Rough figures, taken from calculations and perturbed at random

## bulk 2H-MoS2, S vacancy beside O replacing a S atom
approximate HSE06 results
0/-1 charge-state transition energy above the VBM: 0.93 eV

## α-quartz SiO2 (P3221), C_Si-K_i pair
approximate HSE06 results
transition level above valence band (+2/+1): 1.29 eV

## zincite (ZnO), Na at a Zn site paired with S substituting for O
approximate HSE06 results
transition level above valence band (+1/-1): 1.1 eV

## InGaZnO4 (P2/m), one Al atom in place of a host Zn atom directly beside one Li atom in place of a host Zn atom, an ordered alloy
approximate HSE06 results
energy of the +1/0 transition above the valence band top: -0.05 eV

## monoclinic ZrO2, 1NN complex of a single La atom replacing Zr with Ta substituting for Zr
approximate HSE06 results
remark: the host may rearrange around La_Zr–Ta_Zr(+2)
thermodynamic +2/+1 level above the valence band: 0.51 eV

## wurtzite AlN, N atom at an interstitial site
approximate HSE06 results
0/-1 level, VBM-referenced: 2.86 eV

## baddeleyite-type HfO2, single F interstitial directly beside Si substituting for Hf
approximate HSE06 results
remark: some electrons of Si_Hf–F_i(-3) may be the host's own; Si_Hf–F_i can rearrange into a lower defect
transition level above valence band (-1/-3): 4.82 eV

## hafnon, HfSiO4, 1NN complex of one Ti atom in place of a host Hf atom with Si substituting for Hf
approximate HSE06 results
remark: the host may rearrange around Si_Hf–Ti_Hf(+2)
+2/+1 level, VBM-referenced: 0.4 eV

## α-Al2O3, complex of carbon substituting for aluminum and an O_i interstitial
approximate HSE06 results
ε(+2/+1) referenced to the valence band edge: 1.21 eV

## hexagonal La2O3 (P-3m1), Hf on La's site next to Y on La's site
approximate HSE06 results
thermodynamic charge transition level (+1/0) from the valence band: 4.46 eV

## 4H-SiC (P63mc), substitutional Sc on the Si site and interstitial C on neighbouring sites
approximate HSE06 results
(-1/-2) level measured from the valence band maximum: 3.05 eV

## periclase (MgO), Na replacing a Mg atom paired with a V_Mg vacancy
approximate HSE06 results
transition level above valence band (-1/-2): 1.43 eV

## β-Si3N4, vacant N site
approximate HSE06 results
transition level above valence band (0/-1): 3.3 eV

## cubic BN, C at a site normally held by B adjacent to C substituting for N
approximate HSE06 results
transition level above valence band (+1/0): 0.36 eV

## germanium, P on Ge's site next to Sb on Ge's site
approximate HSE06 results
+2/0 level relative to the VBM: 0.46 eV

## wurtzite GaN (P63mc), one Cd atom in place of a host Ga atom and Mg occupying one Ga site on neighbouring sites
approximate HSE06 results
transition level above valence band (0/-1): 0.29 eV